orthorhombic ScHCl2 [Immm, orthorhombic] / ML-HSE06 hybrid DFT / predicted band gap: 4.08 eV
orthorhombic CrSb31P32 [Cmm2, orthorhombic] / ML-HSE06 hybrid DFT / predicted band gap: 0.29 eV
monoclinic F5H6Nb2OS [P2_1/c, monoclinic] / ML-HSE06 hybrid DFT / predicted band gap: 2.12 eV
triclinic Li2AcAlS4 [P-1, triclinic] / ML-HSE06 with spin-orbit coupling / predicted band gap: 3.49 eV